Source of all values: a machine-learned model estimating the named method's output, not calculations or measurements. Some random noise has been added.

Density functional theory with surrogate HSE06 puts the defect binding energy (pair and separate parts all uncharged, positive means bound) for one Mo atom in place of a host Zr atom in the first coordination shell of the Co_i defect in ZrO2 (P21/c) at 3.53 eV.
Surrogate r2SCAN | a single Ni interstitial placed at the Hf (hcp)-on-Si(001) interface (remark: an idealized interface) | segregation energy (minimum dopant energy over interface sites minus its energy within the semiconductor) | -2.1 eV
In this work, the pair binding energy for interstitial Zr as a nearest neighbour of Cr occupying one Al site in Al2O3 (C2/m) (remark: all defects neutral) at the surrogate HSE06 level is 4.01 eV.
Note on the interface between Mo(110) and tetragonal zirconia-type ZrO2(101) containing B at 0.70 monolayer coverage (remark: this method failed a lab check: a work of adhesion's change between two substrates): interfacial work of separation (both surfaces relaxed, impurity retained by the one that binds it more strongly) with surrogate r2SCAN+rVV10 is about 1.8 J/m².
The segregation energy per atom (most stable interface position minus a position inside the semiconductor) for the Cu/Si(111) interface with Be on the Si sublattice (remark: an idealized interface), according to surrogate r2SCAN, is -1.88 eV.
The value we adopt for the surrogate HSE06 neutral-state binding energy of a single Ba atom replacing Ga in the first coordination shell of one O atom in place of a host N atom in GaN (P63mc) is 3.9 eV.
For Sb2O3(100) (valentinite structure) coated with Cu(001), with 0.57 ML of C at the boundary (remark: not checked against measurements), surrogate r2SCAN gives the work of separation as 0.0 J/m².
As for the Cu(111)/B-ended ZrB2(0001) (aluminium diboride structure) boundary decorated with an amount of F equivalent to 1/4 ML (remark: this method has passed no lab check, and failed one on pairs that react), the relaxed adhesion energy (work per area to split the interface, minimized over which surface keeps the impurity) with surrogate r2SCAN+rVV10 comes out at 2.04 J/m².
Result for one S atom in place of a host As atom and Ge occupying one Al site in adjacent positions in the AlAs (F-43m) lattice, surrogate HSE06 level, pair binding energy (energy of the isolated neutral defects minus that of the neutral pair): about -0.29 eV.
The surrogate HSE06 data give the capture energy (drop in energy on adding one neutral interstitial to the neutral cluster) for one Au atom in an interstitial position added to a single AsV defect in Ge as about 4.3 eV.
If you need the association energy (energy released on pairing, with all species neutral) for the Bi_C substitutional defect paired with an extra Mn atom between lattice sites at nearest-neighbour distance in SiC (F-43m), surrogate HSE06 gives 0.5 eV.
In the surrogate r2SCAN+rVV10 description of an overlayer of Sn(100) on rhombohedral trifluoride-type AlF3(01-12) with N impurities at 4.2e14 cm⁻² at the buried interface (remark: this method failed a lab check: a work of adhesion's change between two substrates), the work of adhesion (energy per area to part the interface into relaxed surfaces, leaving the impurity where the energy is lower) is 0.2 J/m².
